Machine-learning estimates, not calculations

Task: estimate the ML-predicted r²SCAN+rVV10 result for Ru₄Si₃(010) [Pnma]/Ag(111) [Fm-3m].
Answer: separation work 2.49 J/m^2

Q: What does ML-predicted r²SCAN+rVV10 give for Ti₃Al(20-21) [P6₃/mmc]/Pt₂Si(112) [I4/mmm]?
A: The separation work is 4.08 J/m^2.

Task: estimate the ML-predicted r²SCAN+rVV10 result for MoB(001) [I4₁/amd]/Ti₂C(100) [Fd-3m].
Answer: separation work 4.85 J/m^2

Q: What does ML-predicted r²SCAN+rVV10 give for Cu₂CdSiS₄(010) [Pmn2₁]/RbSmSe₂(0001) [R-3m]?
A: The separation work is 0.28 J/m^2.

Task: estimate the ML-predicted r²SCAN+rVV10 result for Sc₂C(0001) [P-3m1]/LaZn(100) [Pm-3m].
Answer: separation work 2.38 J/m^2

Q: What does ML-predicted r²SCAN+rVV10 give for Pm-3m Ni3Si(110) on P6/mmm ThNi2(0001)?
A: The separation work is 4.86 J/m^2.

Q: What does ML-predicted r²SCAN+rVV10 give for GaAs(110) [F-43m]/PbClF(001) [P4/nmm]?
A: The separation work is 0.21 J/m^2.

Q: What does ML-predicted r²SCAN+rVV10 give for RuO₂(110) [P4₂/mnm]/TaRu(101) [P4/mmm]?
A: The separation work is 4.32 J/m^2.

Task: estimate the ML-predicted r²SCAN+rVV10 result for Ti₃SiC₂(0001) [P6₃/mmc]/VRh₃(110) [Pm-3m].
Answer: separation work 5.41 J/m^2

Q: What does ML-predicted r²SCAN+rVV10 give for Ru₂Si(010) [Pnma]/ZnS(110) [F-43m] (remark: this method failed a lab check: work of separation)?
A: The separation work is 1.73 J/m^2.

Q: What does ML-predicted r²SCAN+rVV10 give for PtTe(0001) [R-3m]/W₂C(101) [Pbcn]?
A: The separation work is 2.31 J/m^2.

Q: What does ML-predicted r²SCAN+rVV10 give for YP(100) [Fm-3m]/KNiF₃(100) [Pm-3m] (remark: this method failed a lab check: work of separation)?
A: The separation work is 1.04 J/m^2.